Properties predicted by machine learning for known or invented materials (not simulated directly):

HfGaP3Se2S10 (C2/m, no. 12)
functional: ML-r²SCAN+rVV10
estimated band gap: 1.62 eV

Cd2Ga5Al2 (P-1)
functional: ML-DFT (r2SCAN)
estimated band gap: 0.00 eV

Hf4Pt3Au (Pm, no. 6)
functional: ML-DFT (r2SCAN)
estimated band gap: 0.00 eV

TlPHS3 (C2/m, no. 12)
functional: ML-r²SCAN+rVV10
estimated band gap: 2.27 eV